These calculated values have been blurred a little, so none is exact

| compound | symmetry | system | theory | remark | result |
|---|---|---|---|---|---|
| Al2O3 | - | diffusing Cl interstitials in the -1 charge state, θ-phase | approximate HSE06 | - | migration barrier (along [0 1 0]) 0.68 eV |
| CaF2 | Fm-3m | Pt migration by the interstitial mechanism, fluorite-type, charge 0 | approximate r2SCAN | - | migration barrier (in all three dimensions) 0.99 eV |
| wurtzite BeO | - | interstitially diffusing In in the +3 charge state | approximate HSE06 | In r2SCAN a form with the displaced host atom further from the guest, or the host further rearranged, lies up to 0.2 eV below the lowest compact form | activation energy for migration (within the (0 0 1) plane) 2.15 eV |
| MoS2 | P63/mmc | +2 state of diffusing Zr interstitials, bulk 2H, unpaired electrons: 2 | approximate r2SCAN | r2SCAN's barrier changed by -0.22 eV from the smaller supercell to the larger, so it may not be converged in the cell's size; The lowest form's or the saddle's largest moves, in the smaller cell and then in HSE06, add up to over 0.8 Å, so HSE06's value is less sure | migration enthalpy (within the (0 0 1) plane) 1.17 eV |
| La2O3 | - | C atom at an interstitial site [+4], hexagonal | approximate r2SCAN | The lowest form's or the saddle's largest moves, in the smaller cell and then in HSE06, add up to over 0.8 Å, so HSE06's value is less sure | rate-limiting migration barrier (within the (0 0 1) plane) 1.49 eV |
| Mo | Im-3m | Mn migration by the vacancy mechanism, bcc, on Mo's site, paired with a vacancy of Mo | approximate r2SCAN | - | migration barrier (in all three dimensions) 1.52 eV |
| GaN | P63mc | oxygen migration by the vacancy mechanism, wurtzite, on N's site, paired with a vacancy of N, charge +2 | approximate HSE06 | The guest and the vacancy have formal charges of one sign, so they may repel, and be kept together only by the definition | rate-limiting migration barrier (within the (0 0 1) plane) 4.27 eV |
| InGaZnO4 | P2/m | +1 state of mobile interstitial H, ordered crystalline | approximate HSE06 | - | migration enthalpy (along [0 1 0]) 0.61 eV |
| Ge | Fd-3m | Sn_Ge-V_Ge pair, q = -1, diamond-cubic, unpaired electrons: 1 | approximate r2SCAN | At the lowest form or the saddle a carrier is only weakly bound, and spreads over much of the supercell; The program warned of excitonic_instability at the lowest form or on the highest hop, so an electronic state may not be the lowest | migration enthalpy (in all three dimensions) 1.25 eV |
| Ga2O3 | - | interstitial Mo in charge state +2, β-phase, unpaired electrons: 2 | approximate r2SCAN | In r2SCAN a form with the displaced host atom further from the guest, or the host further rearranged, lies up to 0.3 eV below the lowest compact form | migration barrier (along [0 1 0]) 1.25 eV |